Approximate values from a learned model for known or invented materials (not simulated directly).

* Sr2CoSbO6 (P21/c), (110) surface: ML-r2SCAN+U VBM depth below vacuum 4.99 eV
* Sc₄Cs₂O₇ (P1, #1), (11̄0) surface: ML-DFT-r2SCAN VBM depth below vacuum 3.92 eV
* MgBa₂As₂ (Ibam, #72), (010) surface: ML-r2SCAN+rVV10 VBM depth below vacuum 2.86 eV
* Mo₂Ag₂Mg₂HfO₁₁ (P1̄, #2), (001) surface: ML-DFT-r2SCAN VBM depth below vacuum 6.30 eV
* CdCa₅O₆ (C2/m, #12), (131) surface: ML-DFT-r2SCAN VBM depth below vacuum 4.34 eV
* Sr6Mg4Be3Zn3Cd2Sb12 (C2), (10-1) surface: ML-DFT-r2SCAN VBM depth below vacuum 4.01 eV
* ZnBaO₂ (Cmcm, #63), (010) surface: ML-DFT-r2SCAN VBM depth below vacuum 4.46 eV
* ordered CdTe₀.₇₅Se₀.₂₅ (P3m1, #156), (112̄0) surface: ML-r2SCAN+rVV10 VBM depth below vacuum 5.64 eV
* Y₂Ra₂O₅ (Ima2, #46), (010) surface: ML-r2SCAN+rVV10 VBM depth below vacuum 4.58 eV
* Rb₂GeTeO₆ (R3, #146), (112̄6) surface: ML-DFT-r2SCAN VBM depth below vacuum 4.82 eV
* MoMnSr₂N₄ (Pmmn, #59), (100) surface: ML-DFT-r2SCAN VBM depth below vacuum 2.98 eV
* VPaO₅ (C2/c, #15), (111̄) surface: ML-r2SCAN+rVV10 VBM depth below vacuum 7.99 eV